Estimated by a model fitted to DFT

Fm-3m Co2FeAl(100) on Cmcm NiB(010) / ML-estimated r²SCAN+rVV10 / work of separation 5.21 J/m²
Hf (0001) on Pd₂Si (10−11) (Fe2P type) / ML-estimated r²SCAN+rVV10 (remark: this method has passed no lab check, and failed one on pairs that react) / work of separation 3.91 J/m²
Fm-3m Ca(110) on Fd-3m PrMg2(111) / ML-estimated r²SCAN+rVV10 / work of separation 1.35 J/m²
IrF₃ (10-11) (R-3c) deposited on RbBr (100) (Fm-3m) / ML-estimated r²SCAN+rVV10 / work of separation 0.6 J/m²